# Output of a DFT surrogate for possibly hypothetical materials (not first-principles results)

formula	space group	theory	result
monoclinic BaTiSi2O7	C2, No. 5	ML-r²SCAN	hole effective mass 3.10 m_e
rhombohedral InF3	R-3, No. 148	ML-r²SCAN	hole effective mass 7.0 m_e
rhombohedral Co2Zr25Br48	R3m, No. 160	ML-r2SCAN+rVV10	hole effective mass 5.8 m_e
rhombohedral SrCaBBrN2	R-3m, No. 166	ML-r²SCAN	hole effective mass 3.7 m_e
Li5SrNbP4	Cc	ML-r²SCAN	hole effective mass 1.18 m_e
orthorhombic FrTl3Cl4	Cmmm, No. 65	ML-r2SCAN+rVV10	hole effective mass 0.63 m_e
monoclinic H35C29Br3N4O3	P21, No. 4	ML-r²SCAN	hole effective mass 15.0 m_e
trigonal Fr3KTe2O8	P-3m1, No. 164	ML-r²SCAN	hole effective mass 10.0 m_e
hexagonal TlNb6I11	P6322, No. 182	ML-r2SCAN+rVV10	hole effective mass 7.6 m_e
triclinic Hf4H6C4SN4O	P-1, No. 2	ML-r2SCAN+rVV10	hole effective mass 1.92 m_e
Na3Be2GaC2N6	P-1	ML-r²SCAN	hole effective mass 2.48 m_e
monoclinic NaGaI4	P21/c, No. 14	ML-r2SCAN+rVV10	hole effective mass 2.59 m_e
LaCrH6	C2/m	ML-r2SCAN+U	hole effective mass 3.3 m_e
Y2SbO4(AsO4)	I-4m2	ML-r²SCAN	hole effective mass 4.4 m_e
orthorhombic La4S4Se3	Amm2, No. 38	ML-r2SCAN, averaged at 300 K, over all directions	average hole effective mass 0.85 m_e
rhombohedral Dy7O9F3	R3, No. 146	ML-r²SCAN	hole effective mass 4.1 m_e
orthorhombic LiH2AsO4·H2O	P212121, No. 19	ML-r²SCAN	hole effective mass 19.3 m_e
Na2LiAgSe2	Ibam	ML-r2SCAN+rVV10	hole effective mass 0.85 m_e
CrSbF6	R-3	ML-r2SCAN+U	hole effective mass 2.66 m_e
Li2LaCuCl4F2	P63/mmc	ML-r2SCAN+rVV10	hole effective mass 9.2 m_e
Sr3InAs3	Cmce	ML-r2SCAN+rVV10	hole effective mass 0.73 m_e
monoclinic TlCd5O(OH)6F5	C2/m, No. 12	ML-r2SCAN+rVV10	hole effective mass 3.7 m_e
SrCdZn2S4	I-42m	ML-r²SCAN	hole effective mass 1.02 m_e
Cs3Bi5O9	P31m	ML-r2SCAN+rVV10	hole effective mass 3.21 m_e
triclinic CsPaH2I8	P-1, No. 2	ML-r2SCAN+U+rVV10	hole effective mass 2.47 m_e
cubic BaSrHfGeO6	F-43m, No. 216	ML-r²SCAN	hole effective mass 1.81 m_e
Y6IrCl11	C2/m	ML-r2SCAN+rVV10	hole effective mass 2.36 m_e
tetragonal CsHBr2	I4/mcm, No. 140	ML-r2SCAN+rVV10	hole effective mass 2.01 m_e
tetragonal AlCo3Cu3NiO8	P-4m2, No. 115	ML-r2SCAN+U	hole effective mass 3.8 m_e
triclinic Mg3Zn3Sn4Ge2As12	P-1, No. 2	ML-HSE06 with spin–orbit coupling	hole effective mass 0.42 m_e
cubic BaSrTcWO6	F-43m, No. 216	ML-r2SCAN+U	hole effective mass 1.69 m_e
monoclinic PbYO2(NO3)	Cm, No. 8	ML-r2SCAN+rVV10	hole effective mass 2.04 m_e